Rough figures, taken from calculations and perturbed at random.

The ΔEc (Pb₂ZrTiO₆ relative to ZnSnAs₂) obtained with approximate r2SCAN+rVV10 with HSE06 band edges for I4mm Pb₂ZrTiO₆ (110) [perovskite (100)] on I4̄2d ZnSnAs₂ (100) is about 0.9 eV.
In the case of Fm-3m SnTe(100) on P21212 As2SO6(001), the ΔEc (SnTe relative to As₂SO₆) from approximate r2SCAN+rVV10 with HSE06 band edges is about -1.6 eV.
If you need the ΔEc (BeP₂ relative to AgScO₂) for C2/c BeP₂ (111̄) on R3̄m AgScO₂ (112̄0), approximate r2SCAN+rVV10 with HSE06 band edges gives 0.20 eV.
In this work, the ΔEc (CaCl₂ relative to Ag₂BaS₂) for Pnnm CaCl₂ (100) on P3̄m1 Ag₂BaS₂ (101̄1) at the approximate r2SCAN+rVV10 with HSE06 band edges level is 1.7 eV.
Property: ΔEc (Cu₂SnS₃ relative to LaAlO₃); system: Cc Cu₂SnS₃ (010) on R3̄c LaAlO₃ (101̄4); approximate r2SCAN+rVV10 with HSE06 band edges value: about -2.0 eV.
In this work, the ΔEc (Ga₂AsP relative to GaN) for P4̄m2 Ga₂AsP (112) [zincblende (110)] on F4̄3m GaN (110) at the approximate r2SCAN+rVV10 with HSE06 band edges level is about 0.4 eV.
Result for Pnma GeSe (001) on P4̄m2 Si₃Ge (112) [diamond structure (110)], approximate r2SCAN+rVV10 with HSE06 band edges level, ΔEc (GeSe relative to Si₃Ge): 0.49 eV.
The table lists the approximate r2SCAN+rVV10 with HSE06 band edges ΔEc (ScAl₃N₄ relative to NiSi₃P₄) for Cm ScAl₃N₄ (010) [wurtzite (11-20)] on I4̄2m NiSi₃P₄ (101) as 1.42 eV.
For the ΔEc (Ga₂O₃ relative to TiPtGe) for C2/m Ga₂O₃ (100) on F4̄3m TiPtGe (100), the approximate r2SCAN+rVV10 with HSE06 band edges value is about -1.20 eV.
With approximate r2SCAN+rVV10 with HSE06 band edges, the ΔEc (Bi₂O₂Te relative to Li₃As) for I4/mmm Bi₂O₂Te (103) on P6₃/mmc Li₃As (101̄0) is -1.2 eV.
In the approximate r2SCAN+rVV10 with HSE06 band edges description of Fd3̄m Ge (100) on P4₂/nmc Zn₃P₂ (001), the ΔEc (Ge relative to Zn₃P₂) is about 0.25 eV.
Note on I4/mmm Ba₄Sb₂O (001) on P4̄m2 AlInP₂ (100) [zincblende (110)]: ΔEc (Ba₄Sb₂O relative to AlInP₂) with approximate r2SCAN+rVV10 with HSE06 band edges is -0.5 eV.
For a system consisting of I4̄2d ZnSnAs₂ (101) on P6₃/m Si₃N₄ (112̄0), the approximate r2SCAN+rVV10 with HSE06 band edges ΔEc (ZnSnAs₂ relative to Si₃N₄) is about -2.39 eV.
Approximate r2SCAN+rVV10 with HSE06 band edges puts the ΔEc (GdGaO₃ relative to ErNiSb) for Pnma GdGaO₃ (100) on F4̄3m ErNiSb (110) (remark: 4f levels left out) at about 1.35 eV.
Based on approximate r2SCAN+rVV10 with HSE06 band edges, the ΔEc (Cu₂ZnGeSe₄ relative to Sb₂S₃) for I-42m Cu2ZnGeSe4(001) on Pnma Sb2S3(100) is estimated at -0.11 eV.
Applied to P6₃/mmc BN (0001) on Fm3̄m NiO (100), approximate r2SCAN+rVV10 with HSE06 band edges gives the ΔEc (BN relative to NiO) as 0.39 eV.
